Compound, Space group, Method, Result
orthorhombic BaYGe, #63, ML-DFT-r2SCAN, ω_p 1.81 eV
orthorhombic MnPd3, #65, ML-DFT-r2SCAN, ω_p 5.00 eV
cubic Ta3W, #225, ML-DFT-r2SCAN, intraband plasma energy at the r2SCAN level 8.49 eV
VMo2Te6, C2/m, ML-DFT-r2SCAN, ω_p 1.36 eV
tetragonal LaYTi, #139, ML-DFT-r2SCAN, ω_p 2.55 eV
cubic ScPt2, #227, ML-DFT-r2SCAN, ω_p 3.94 eV
tetragonal BaPtGaAl2, #107, ML-DFT-r2SCAN, ω_p 4.70 eV
trigonal Ba9Sb3Sn2, #164, ML-r²SCAN+rVV10, ω_p 1.25 eV
monoclinic AlAg13SeO2F14, #12, ML-DFT-r2SCAN, ω_p 0.93 eV
tetragonal BaCa3La8Ge4, #115, ML-DFT-r2SCAN, ω_p 1.70 eV
tetragonal CaY2Ru, #123, ML-DFT-r2SCAN, ω_p 3.15 eV
Ca2IrGa2, C2/c, ML-DFT-r2SCAN, ω_p 2.95 eV
trigonal Sc2Ti5B8C3, #156, ML-DFT-r2SCAN, ω_p 3.22 eV
CeCuZn2, Imm2, ML-DFT-r2SCAN, ω_p 3.00 eV
rhombohedral Ca3La3Cu16Pt2, #160, ML-DFT-r2SCAN, ω_p 2.93 eV
orthorhombic Pu2Cr6CN3, #63, ML-DFT-r2SCAN, ω_p 1.34 eV
tetragonal Sr6ZnAl, #139, ML-DFT-r2SCAN, ω_p 2.78 eV
YMg7VIn2Pd9, P212121, ML-DFT-r2SCAN, ω_p 3.24 eV
orthorhombic Ti3Ni2Al, #26, ML-DFT-r2SCAN, ω_p 1.79 eV
Ta2NiSn, Fm-3m, ML-DFT-r2SCAN, ω_p 3.71 eV
tetragonal LaMo3GaB, #105, ML-DFT-r2SCAN, ω_p 3.46 eV
tetragonal SrRhGe3, #129, ML-DFT-r2SCAN, ω_p 4.34 eV
tetragonal LaRuGeP, #129, ML-DFT-r2SCAN, ω_p 3.69 eV
cubic NbPt4Al, #216, ML-DFT-r2SCAN, ω_p 3.29 eV
monoclinic Al3Si2Ge4, #12, ML-DFT-r2SCAN, ω_p 3.43 eV
trigonal La8Al4Ge3AsPd24, #150, ML-DFT-r2SCAN, ω_p 2.44 eV
AgTi2Se4, C2/m, ML-DFT-r2SCAN, ω_p 2.21 eV
Sc2Pt4InSi, C2/m, ML-DFT-r2SCAN, ω_p 3.60 eV
tetragonal TaRhPtCu, #119, ML-DFT-r2SCAN, ω_p 5.21 eV
Co2AlSb, I4/mmm, "ML-r²SCAN, from the Fermi surface", average plasma frequency 4.31 eV
triclinic CuFeTeS, #1, ML-DFT-r2SCAN, ω_p 0.66 eV
Sr2Ca4Np9Ni13Sn12, I-43d, ML-DFT-r2SCAN, ω_p 1.12 eV